crystal; space group; theory; E_form [eV/atom]
CaIrBN; P4/nmm; ML-r²SCAN; -0.98
Sr2MnReO6; C2/m; ML-r2SCAN+U; -2.58
Er4Ni3FeO12; P-1; ML-r2SCAN+U; -2.62
Ta4RuC2; Cmm2; ML-r²SCAN; -0.56
Ag3VSe2S2; Cmm2; ML-r2SCAN+rVV10; -0.41
V8Co; I4/mmm; ML-r²SCAN; -0.06
CaY2SnC; P4/mmm; ML-r²SCAN; -0.68
KTlAs8F26; C2; ML-r²SCAN; -2.28
LaCu2ScTe2Se2; P3m1; ML-HSE06; -1.26
Cs2K3LiCl6; I41/a; ML-r2SCAN+rVV10; -2.25
InAsSe3; Cm; ML-r2SCAN+rVV10; -0.37
TiMn4Ga3Pt3; P21; ML-r²SCAN; -0.59